Estimated by a model fitted to DFT

Calculations on the V_O–Be_Hf pair in monoclinic hafnia (P2₁/c, #14) with ML-HSE (remark: shallow levels aren't counted) yield an ε(2+/0) − E_v of 1.09 eV.
Calculations on the Mg_C–B_Si pair in 4H-silicon carbide with ML-estimated HSE yield a complex binding energy (B_Si× + Mg_C•• → (B_Si–Mg_C)••, isolated defects minus complex) of 2.9 eV.
With estimated HSE, we obtain for the Coᵢ–C_O pair in α-aluminum oxide (R3̄c, #167) a complex binding energy (C_O••• + Coᵢ•• → (C_O–Coᵢ)•••••, isolated defects minus complex) of -1.17 eV.
With ML-predicted HSE, we obtain for interstitial B diffusion in diamond-cubic carbon (q = -2) a migration barrier of 1.62 eV.
With surrogate HSE, we obtain for the Zn_Zr–Cu_Zr pair in baddeleyite (zirconium dioxide) a complex binding energy (n-type limit, E_F = E_c, isolated defects minus complex) of -0.65 eV.
Calculations on the O_Si–Bi_Si pair in diamond cubic silicon with surrogate HSE (remark: shallow levels aren't counted) yield an ε(+/0) − E_v of 0.77 eV.
Calculations on the Liᵢ–Sb_Al pair in w-aluminum nitride with ML-predicted HSE yield a complex binding energy (Sb_Al× + Liᵢ• → (Sb_Al–Liᵢ)•, isolated defects minus complex) of 0.44 eV.
With surrogate HSE, we obtain for Sb on Ga's site next to W on Ga's site in β-Ga2O3 (C2/m) a complex binding energy (Sb_Ga• + W_Ga• → (Sb_Ga–W_Ga)••, isolated defects minus complex) of -0.12 eV.
With surrogate HSE, we obtain for the Fᵢ–Te_O pair in quartz (silica) (P3₂21, #154) (remark: shallow levels aren't counted) an ε(0/-) − E_v of 3.57 eV.
Calculations on the Ta_Zr–In_Zr pair in HZO (Pc, #7) (ordered alloy) with estimated HSE (remark: shallow levels aren't counted) yield an ε(2-/4-) − E_v of 5.34 eV.
Calculations on the Hᵢ–F_N pair in cubic boron nitride with ML-estimated HSE yield a complex binding energy (F_N• + Hᵢ× → (F_N–Hᵢ)•, isolated defects minus complex) of 3.72 eV.
With estimated HSE, we obtain for the V_In–As_O pair in cubic indium(III) oxide a complex binding energy (As_O•• + V_In× → (As_O–V_In)••, isolated defects minus complex) of 6.46 eV.
With surrogate HSE, we obtain for F migration by the vacancy mechanism in ZnS (F-43m) (zinc-blende, on S's site, paired with a vacancy of S, charge +1) a migration barrier of 2.45 eV.
Calculations on P on Si's site next to Se on N's site in β-Si3N4 (P63/m) with estimated HSE yield a complex binding energy (P_Si• + Se_N• → (P_Si–Se_N)••, isolated defects minus complex) of -0.64 eV.
Calculations on the Crᵢ–V_N pair in alpha-gallium nitride with surrogate HSE (remark: shallow levels aren't counted) yield an ε(3+/2+) − E_v of 0.85 eV.